Approximate values from a learned model for possibly hypothetical materials (not calculations):

crystal & space group & case & theory & remark & result \\
\hline
FrNa2PS4 & I-42m & (001) surface & ML-DFT-r2SCAN & - & ionization potential 4.73 eV \\
LuTe$_3$ in bilayer form & - & - & ML-r²SCAN+rVV10 & this method failed a lab check & work of separation 0.391 J/m² \\
amorphous gallium-germanium-arsenic-sulfur (7 at.% Ga, 13 at.% Ge, 24 at.% As and 56 at.% S) & - & - & ML-r²SCAN+D3 & a learned potential made the glass & formation energy -0.23 eV/atom \\
Li2ThGe2 & P4/nmm & neutral Ge vacancy, Ge-rich & ML-DFT-r2SCAN & - & formation energy 1.69 eV \\
AgHg$_2$GaSeCl$_3$ & P$\bar{1}$, No. 2 & - & ML-HSEsol & - & formation energy -0.69 eV per atom \\
Fe$_2$GeO$_4$(100) surface & Fd$\bar{3}$m, No. 227 & - & ML-DFT-r2SCAN & - & adsorption energy of OH by r2SCAN -1.09 eV \\
PSeAt & P21/c & - & ML-r²SCAN+rVV10 & - & shear modulus 8.5 GPa \\
amorphous Ti$_{18.5}$Bi$_{9.4}$La$_{8.3}$O$_{63.7}$ & - & - & ML-DFT-r2SCAN & a learned potential made the glass & static dielectric constant 28.0 \\
Ag3Au & Pm-3m & Ag migration by the vacancy mechanism, path: the easiest & ML-r²SCAN on a learned potential's paths & - & migration barrier 0.56 eV \\
interface of Al$_{0.875}$Ga$_{0.125}$P$_{0.8125}$Sb$_{0.1875}$ with AlP$_{0.9375}$As$_{0.0625}$ on a (001) GaP substrate & - & - & ML-HSE06 with spin–orbit coupling & this method failed a lab check & hole barrier from the first layer into the second 0.79 eV \\
amorphous GaErO3 on monolayer MoTe2 & - & - & ML-r²SCAN with hybrid band edges & a learned potential made the glass; this method failed a lab check; 4f levels left out & electron barrier 1.39 eV \\
Ag7Bi3Te3 & Cm & - & ML-r²SCAN, quasi-harmonic to first order & - & mean linear thermal expansion at 300 K by r2SCAN 19.6 10⁻⁶/K \\